These calculated values have been blurred a little, so none is exact

zircon, ZrSiO4, +3 state of mobile interstitial In / approximate HSE06 / migration enthalpy (along [0 0 1]) 0.26 eV